Machine-learning estimates

ML-r²SCAN run on barium aluminum niobate in Fm-3m finished: energy separation ΔE to the next valence band = 0.000 eV